Estimates, from a fitted model

Columns: ML-estimated band gap energy [electron volts]; ML-estimated Debye temperature [K]
Sb2SBr2O11, 3.7 248
TlBi0.35Sb0.65Te2, 0.14 161
LuVSe2O8, 2.6 349
CdFe<sub>2</sub>Te<sub>4</sub> (I-4, tetragonal), 0.29 167
Ba<sub>2</sub>ErInS<sub>5</sub> (Cmc2<sub>1</sub>, orthorhombic), 2.9 253
Rb<sub>2</sub>BaSn<sub>2</sub>S<sub>6</sub>, 2.7 184
Ba<sub>3</sub>Se<sub>3</sub>FO<sub>8</sub>, 4.5 265
Na<sub>5</sub>Zn<sub>2</sub>AsPbO<sub>8</sub>, 3.2 340
AgSn<sub>4</sub>Te<sub>7</sub>, 0.37 157
Cs<sub>3</sub>Ta<sub>2</sub>PS<sub>11</sub>, 2.2 164
LiC<sub>2</sub>N<sub>3</sub>, 5.3 460
Tm<sub>3</sub>Ga<sub>9</sub>SnS<sub>19</sub>, 2.6 277
Nb<sub>0.5</sub>Ta<sub>0.5</sub>AgS<sub>3</sub>, 0.8 275
Rb₀.₀₆K₀.₉₄CuSnSe₃, 1.2 179
YbHg<sub>9</sub>Sb<sub>4</sub>Cl<sub>3</sub>O<sub>16</sub>, 2.6 187
Zn<sub>3</sub>Ag<sub>14</sub>As<sub>4</sub>O<sub>18</sub>, 2.1 224
Cs<sub>3</sub>SbSe<sub>4</sub> (I-43m, cubic), 2.2 110
MgAs<sub>2</sub>, 1.6 267
HfS<sub>0.06</sub>Se<sub>1.94</sub>, 1.2 193
InTe0.95S0.05, 0.44 166
La<sub>2</sub>Si<sub>2</sub>Sn<sub>3</sub>S<sub>10</sub>, 2.4 243
Nd<sub>1.2</sub>La<sub>0.8</sub>O<sub>3</sub>, 5.0 365
Na<sub>2</sub>PNO<sub>2</sub>, 5.4 513
BaScCu<sub>0.5</sub>Ag<sub>0.5</sub>S<sub>3</sub> (Cmcm, orthorhombic), 2.1 294
SrP2N2O11, 4.2 354
Ga3In4Se10, 2.1 201
Sn<sub>2.55</sub>Zr<sub>0.45</sub>O<sub>4</sub> (P2<sub>1</sub>/c, monoclinic), 2.4 278
In<sub>0.9</sub>Ga<sub>0.1</sub>Te, 0.55 165
SmZnPS, 1.8 329
CaO0.7Se0.3, 4.6 460
Li₂SiSrTe₄, 1.7 183
Ag<sub>2</sub>ZnGeTe<sub>4</sub>, 0.80 177